amorphous 62P$_{2}$O$_{5}$-20La$_{2}$O$_{3}$-18Nb$_{2}$O$_{5}$ (mol%) by ML-r²SCAN (remark: a learned potential made the glass) => zero-frequency dielectric constant 10.3
amorphous Hf42La30Al28 oxynitride with 50% N by ML-r²SCAN (remark: a learned potential made the glass) => zero-frequency dielectric constant 21.1
amorphous Ni41H59 at 1.797 g/cm³ by ML-r²SCAN (remark: a learned potential made the glass) => zero-frequency dielectric constant 11.9
amorphous Ge36Sb19Se34Te11 by ML-r²SCAN (remark: a learned potential made the glass) => zero-frequency dielectric constant 26.5
amorphous B51Mg49 oxynitride with 19% N by ML-r²SCAN (remark: a learned potential made the glass) => zero-frequency dielectric constant 7.42
amorphous Ni55La45 oxide by ML-r²SCAN (remark: a learned potential made the glass) => zero-frequency dielectric constant 19.8
amorphous 56.2La$_{2}$O$_{3}$-43.8WO$_{3}$ (mol%) by ML-r²SCAN (remark: a learned potential made the glass) => zero-frequency dielectric constant 20.8
amorphous 61SiO$_{2}$-22HfO$_{2}$-17SrO (mol%) by ML-r²SCAN (remark: a learned potential made the glass) => zero-frequency dielectric constant 7.8